Machine-learning estimates, not calculations

formula, space group, system, theory, remark, result
monoclinic HfO2, P21/c, interstitial K next to interstitial N, surrogate HSE06 hybrid DFT, shallow levels aren't counted, ε(2−/0) − E_v 3.45 eV
rhombohedral lithium metatantalate, -, "diffusion of interstitial Zr, net charge +4", ML-predicted r2SCAN meta-GGA, -, migration barrier 3.48 eV
monoclinic zirconium(IV) oxide, -, Zr-site W next to the K interstitial, surrogate HSE06 hybrid DFT, shallow levels aren't counted, E_c − ε(2+/3+) 2.4 eV
α-quartz SiO2, P3221, As on Si's site next to Hf on Si's site, ML-predicted HSE06 hybrid DFT, shallow levels aren't counted, ε(−/+) − E_v 4.12 eV